Learned estimates of DFT results for real and hypothetical materials:

[ML-r²SCAN+rVV10] monolayer GeS on a Zn(0001) electrode: unrelaxed work of separation = 0.54 J/m²
[ML-r²SCAN+rVV10] monolayer PdSe2 on a TaC(100) electrode: unrelaxed work of separation = 1.49 J/m²
[ML-r²SCAN+rVV10] monolayer GeSe on As(0001): unrelaxed work of separation = 0.36 J/m²
[ML-r²SCAN+rVV10] monolayer h-BN on CoSi2(110): unrelaxed work of separation = 0.32 J/m²
[ML-r²SCAN+rVV10] monolayer HfSe2 on Pd(100): unrelaxed work of separation = 1.36 J/m²
[ML-r²SCAN+rVV10] monolayer MoS2 on NiSi2(110): unrelaxed work of separation = 0.37 J/m²
[ML-r²SCAN+rVV10] monolayer MoTe2 on Ni(100): unrelaxed work of separation = 1.54 J/m²
[ML-r²SCAN+rVV10] monolayer SnS on a Mo(100) electrode: unrelaxed work of separation = 4.57 J/m²
[ML-r²SCAN+rVV10] monolayer MoSSe (Se side down) on a CoSi2(111) electrode: unrelaxed work of separation = 0.39 J/m²
[ML-r²SCAN+rVV10] monolayer GaS on Ir(100): unrelaxed work of separation = 1.44 J/m²
[ML-r²SCAN+rVV10] monolayer SnSe on a Pb(100) electrode: unrelaxed work of separation = 0.48 J/m²
[ML-r²SCAN+rVV10] monolayer MoSe2 on Hf(0001): unrelaxed work of separation = 2.11 J/m²